Q: What does ML-r2SCAN and r2SCAN+rVV10 give for Ba3B2Se6 (space group C2/c)?
A: The ε(0) is 10.0.

Q: What does ML-RPBE give for the (110) surface of palladium monogermanide (space group P213)?
A: The H2O adsorption energy (RPBE) is -0.05 eV.

Q: What does ML-r2SCAN+rVV10 give for amorphous Hf52C28H20 (at.%, 2.149 g/cm3) (remark: a learned potential made the glass)?
A: The Young modulus is 157 GPa.

Task: estimate the ML-r2SCAN meta-GGA result for the Mg–Hg exchange defect in HgMg5O6 (space group C2/m) (charge: 0).
Answer: E_f (close antisite pair) -0.34 eV